rhombohedral MgTiO<sub>3</sub>(0001) contacted by tetragonal Zr<sub>2</sub>Ni(110) by ML-r2SCAN+rVV10 with HSE06 band edges (remark: this method failed a lab check) => p-type Schottky barrier 4.76 eV
AgBiOS [Pcca] by ML-DFT (r2SCAN) => E<sub>coh</sub> with spin-orbit coupling 3.15 eV/atom